Machine-learning estimates, not calculations

{"compound": "NdAlO₃(01-12) covered by PrH₂(110)", "method": "ML-r2SCAN+rVV10", "remark": "this method failed a lab check: work of separation", "interfacial work of separation [J/m²]": 1.51}
{"compound": "CoPt(101) covered by PdGa(111)", "method": "ML-r2SCAN+rVV10", "interfacial work of separation [J/m²]": 3.08}
{"compound": "P6/mmm YB2(10-11) on P63/mmc V2GaC(0001)", "method": "ML-r2SCAN+rVV10", "interfacial work of separation [J/m²]": 3.73}
{"compound": "MgTa₂O₆(100) covered by RuAl(100)", "method": "ML-r2SCAN+rVV10", "remark": "this method failed a lab check: work of separation", "interfacial work of separation [J/m²]": 1.73}